Surrogate-model predictions

| Compound | Functional | Work of separation [J/m²] |
|---|---|---|
| TaN(11-20) (P-62m) on a Pd(111) substrate | surrogate r2SCAN+rVV10 | 2.45 |
| I41md TaAs(101) on Fm-3m Rh(100) | surrogate r2SCAN+rVV10 | 4.77 |